Estimated by a model fitted to DFT

With surrogate r²SCAN+rVV10, we obtain for a film of CoPt(101) on MoSi₂(101) an interface separation energy of 3.82 J/m².

Calculations on a film of Pd₃Te₂(010) on ZnAl₂Se₄(100) with surrogate r²SCAN+rVV10 (remark: this method failed a lab check: work of separation) yield an interface separation energy of 0.5 J/m².

Calculations on a film of In(001) on Ta₂B(101) with surrogate r²SCAN+rVV10 yield an interface separation energy of 2.8 J/m².

With surrogate r²SCAN+rVV10, we obtain for a film of LaRh₂(110) on TaP(103) an interface separation energy of 3.18 J/m².

With surrogate r²SCAN+rVV10, we obtain for a film of SrNb₄O₆(001) on Ge(110) (remark: this method failed a lab check: work of separation) an interface separation energy of 1.29 J/m².

With surrogate r²SCAN+rVV10, we obtain for P63/mmc Ru(10-11) on P-3m1 AgScSe2(10-12) (remark: this method failed a lab check: work of separation) an interface separation energy of 2.14 J/m².

With surrogate r²SCAN+rVV10, we obtain for Os(0001) on V-ended SrVO3(001) (cubic perovskite structure) (remark: this method has passed no lab check, and failed one on pairs that react) a work of interfacial separation per unit area of 1.85 J/m².

With surrogate r²SCAN+rVV10, we obtain for a film of V₃B₂(100) on NbAu₂(112̄0) an interface separation energy of 4.53 J/m².